Compound & Functional & Unrelaxed work of separation [J/m²] \\
\hline
monolayer h-BN on TaS2 & ML-r2SCAN+rVV10 & 0.28 \\